Values estimated by a neural network for real and hypothetical materials (not simulated directly):

ML-HSE06 gives the calcium titanium nitride Ca3Ti2N4 (C2/m, no. 12) an estimated Eg of 0.00 eV.

ML-r2SCAN gives amorphous Mo43Fe40Y17 (remark: a learned potential made the glass) a ΔEf of 0.30 eV per atom.

ML-HSE06 gives the erbium thorium fluoride ErThF7 (P21, no. 4) an optical permittivity ε_opt of 2.34.

ML-r2SCAN predicts that Mg13V5In2Co4Ru6 (R-3m) has an average linear thermal expansivity at T = 300 K of 11.3 ppm/K.

ML-r2SCAN with HSE06 band edges predicts that a native Ba interstitial (Ba_i) in Ba4BeSn2As2P4 (P4212, no. 90) (under the most favorable growth conditions for the defect) (remark: further charges may be stable) has a defect formation energy E^f for a mid-gap Fermi level of 3.01 eV.

ML-r2SCAN+rVV10 with HSE06 band edges predicts that the Ir(111)–Ga2O3(100) (β-gallia type) interface has an electron Schottky barrier of 0.96 eV.

ML-r2SCAN gives amorphous SiO2/HfO2 with an oxide layer of 50% Ba and 50% Sr (remark: a learned potential made the glass; this method failed a lab check; the HfO2 is largely crystalline) a gate threshold voltage shift of -1.289 V.

ML-r2SCAN+U+rVV10 gives Ta7CrO14F10 (C2/c, no. 15) a valence-band hole effective mass of 15.3 m0.

ML-HSE06 gives intermetallic BaNb2 (Imma, no. 74) an estimated Eg of 0.00 eV.

ML-r2SCAN+rVV10 gives a (210) slab of intermetallic SrBi4 (P41212, no. 92) a surface formation energy of 0.46 J m⁻².

ML-r2SCAN gives amorphous Co78Fe16B6 (remark: a learned potential made the glass; the modulus is about 15% above a fully relaxed glass's) a Young's modulus of 157 GPa.

ML-HSE06 on a learned potential's paths gives migration of the Ag vacancy in KAg2FeV2O8 (P-3, no. 147) (ion charge: 2, path: the easiest) a migration energy barrier of 0.73 eV.

ML-r2SCAN and r2SCAN+rVV10 predicts that Y2Bi2As2Se3 (P-3m1, no. 164) has an optical permittivity ε_opt of 13.4.

ML-r2SCAN+rVV10 predicts that amorphous 24.1Y2O3-21.9Nb2O5-43.8HfO2-10.2SiO2 (mol%) (remark: a learned potential made the glass) has a ΔEf of -3.46 eV per atom.

ML-r2SCAN predicts that the beryllium manganese oxide Be3MnO5 (P63mc, no. 186) has a Tr(κL)/3 of the isotopically pure material at 300 K (BTE, r2SCAN functional) of 62 W/(m·K).

ML-HSE06 gives Mg3MnMo2Pt2O12 (P-1) an estimated Eg of 1.56 eV.